Estimated by a model fitted to DFT

| compound | functional | remark | work of separation [J/m²] |
|---|---|---|---|
| hexagonal AlB$_2$(10$\bar{1}$1)/monoclinic TaAs$_2$(20$\bar{1}$) interface | ML-predicted r2SCAN+rVV10 | - | 1.91 |
| HfGeO$_4$(112) (scheelite type)/Ru(0001) interface | ML-predicted r2SCAN+rVV10 | this method failed a lab check: a work of adhesion's change between two substrates | 2.12 |